Approximate values from a learned model (not first-principles results).

According to ML-HSE06+D3, CaInN2 [I-42d] has a predicted band gap of 0.31 eV.

According to ML-r2SCAN on a learned potential's paths, C interstitial migration in Nb2C3 [Cmcm] (path: the easiest) has a diffusion barrier of 1.11 eV.